Values estimated by a neural network for materials that may not exist

Task: estimate the ML-r²SCAN+U and HSE06 result for LiCaCoF6 in P21/c.
Answer: electronic dielectric constant 2.29

Task: estimate the ML-HSE06 result for Pr₂Ge₂O₇ in #227.
Answer: electronic dielectric constant 4.11

Task: estimate the ML-r2SCAN result for Na4Zn3S5 in Pnma.
Answer: electronic dielectric constant 4.38

Q: What does ML-r²SCANh give for InNb3N6 in Cmc21?
A: The electronic dielectric constant is 10.5.

Q: What does ML-r2SCAN give for RhGeSbO₆ in #102?
A: The r2SCAN-calculated ε_inf is 5.46.

Q: What does ML-HSE06 give for Rb₇K₂Pt₂C₄I₅ in #12?
A: The electronic dielectric constant is 3.62.

Q: What does ML-HSE06 give for lithium tetraselenophosphate in #114?
A: The electronic dielectric constant is 4.44.

Task: estimate the ML-r²SCAN+U and HSE06 result for Ba₂RhYO₅ in #11.
Answer: electronic dielectric constant 4.45

Task: estimate the ML-HSE06 result for In₁₀Ga₄Se₇S₁₄ in #74.
Answer: electronic dielectric constant 7.00

Q: What does ML-HSE06 give for hafnium germanate in #88?
A: The electronic dielectric constant is 4.05.

Q: What does ML-HSE06 give for Ba₄Cu₂Fe₂O₉ in #69?
A: The electronic dielectric constant is 4.66.

Q: What does ML-HSE06 give for uranyl divanadate in #14?
A: The electronic dielectric constant is 3.51.